Machine-learned estimates follow: all values approximate what the named method would give, and none is a calculation or measurement. Some random noise has been added.

Entry for one manganese atom in an interstitial position in the interfacial region of ScGe/Si(100) (remark: an idealized interface): estimated r2SCAN meta-GGA segregation energy (minimum dopant energy over interface sites minus its energy within the semiconductor) = -2.1 eV.
Our estimated r2SCAN meta-GGA estimate of the interface segregation energy (lowest-energy interface site minus semiconductor bulk site) for scandium at an interstitial site at the buried interface of ZrSi₂-covered SiGe(100) (remark: an idealized interface) is about -2.2 eV.
Using estimated r2SCAN meta-GGA, we find that the interface segregation energy (referenced to the dopant inside the semiconductor, negative if the best interface site attracts it) for a substitutional beryllium atom at the interface of Ge(111) with an overlayer of Tl (remark: an idealized interface) is -0.27 eV.
The predicted segregation energy (minimum dopant energy over interface sites minus its energy within the semiconductor) for a single ruthenium interstitial sitting between the a-Ta₀.₇Ga₀.₃O₂.₂ film and the Si(100) surface (remark: an idealized interface; a learned potential made the glass), using estimated r2SCAN meta-GGA, is about 0.7 eV.
As for the oxygen interstitial at the Si(100) face beneath a layer of ZrRh₃ (relaxed from COD 1539035) (remark: an idealized interface), the segregation energy per dopant atom with estimated r2SCAN meta-GGA comes out at about 0.1 eV.
Note on one gallium atom in place of a host Si atom at the plane of contact between Pd₃P (relaxed from COD 1539070) and SiGe(100) (remark: an idealized interface): bulk-to-interface segregation energy with estimated r2SCAN meta-GGA is about -0.9 eV.
